Surrogate-model predictions

{"formula": "m-HfO2", "case": "La replacing a Hf atom beside In at a Hf site", "xc": "estimated HSE06", "binding energy for E_F pinned at the host's own trapped hole's level [eV]": 0.9}
{"formula": "wurtzite GaN", "case": "first-neighbour pair formed by the F-on-N substitution and C substituting for N", "xc": "ML-HSE06", "binding energy, neutral complex from neutral partners [eV]": 2.5}